Properties predicted by machine learning for materials that may not exist (not first-principles results)

| compound | symmetry | theory | vibrational contribution to the free energy at 1000 K [meV atom⁻¹] |
|---|---|---|---|
| Sr$_7$Zr(BO$_3$)$_6$ | R$\bar{3}$ | ML-r2SCAN | -196 |
| Na7Cu4NiIrO14 | P1 | ML-r2SCAN | -232 |